A fitted model's guesses for real and hypothetical materials (not calculations).

With ML-r2SCAN, we obtain for Na5ReO6 (sodium rhenium oxide) (space group C2/m, No. 12) (for T = 300 K) a kL (no isotope scattering) of 2.83 W/m·K.
Calculations on Sr2VBiO6 (space group P-1) (at 300 K) with ML-r2SCAN yield a kL (no isotope scattering) of 1.42 W/m·K.
With ML-r2SCAN, we obtain for Cs2NaInAs2 (cesium sodium indium arsenide) (space group Ibam, No. 72) a direction-averaged phonon thermal conductivity of the isotopically pure crystal at room temperature from the Boltzmann transport equation with r2SCAN of 1.16 W/m·K.
With ML-r²SCAN+rVV10, we obtain for Rb4ZrSe4 (space group Fmm2) (at 300 K) a kL (no isotope scattering) of 0.34 W/m·K.
Calculations on YScSe3 (yttrium scandium selenide) (space group P21/m, No. 11) with ML-r²SCAN+rVV10 yield a direction-averaged phonon thermal conductivity of the isotopically pure crystal at room temperature from the Boltzmann transport equation with r2SCAN of 3.3 W/m·K.
With ML-r2SCAN, we obtain for LiSiSe2 (space group P2/m, No. 10) (for T = 300 K) a kL (no isotope scattering) of 1.64 W/m·K.
Calculations on Ga2ZnGeAs4 (space group I-42m, No. 121) with ML-r²SCAN+rVV10 yield a direction-averaged phonon thermal conductivity of the isotopically pure crystal at room temperature from the Boltzmann transport equation with r2SCAN of 26.8 W/m·K.
Calculations on Al31Ge16BS16 (space group P2, No. 3) (for T = 300 K) with ML-r2SCAN yield a kL (no isotope scattering) of 14.0 W/m·K.